Estimated by a model fitted to DFT

{"formula": "AlAs", "case": "mobile interstitial Pd [+1], zinc-blende", "xc": "ML-predicted r2SCAN", "hopping barrier for long-range diffusion [eV]": 0.41}
{"formula": "2H-tungsten disulfide", "case": "vanadium interstitial paired with an aluminum dopant on a tungsten site", "xc": "ML-HSE06 hybrid DFT", "remark": "shallow levels aren't counted", "transition level above valence band (0/-1) [eV]": 0.53}
{"formula": "ZrSiO4", "sg": "I41/amd", "case": "nearest-neighbor pair of S replacing an O atom and substitutional Cd on the Si sublattice", "xc": "ML-predicted HSE06", "binding energy (Fermi level at mid-gap) [eV]": 0.5}
{"formula": "HfO2", "sg": "Pca21", "case": "complex of an In_Hf substitution and silicon substituting for hafnium", "xc": "estimated HSE06", "binding energy (positive if they attract) (In_Hf(-1) + Si_Hf(0) → In_Hf–Si_Hf(-1)) [eV]": 0.33}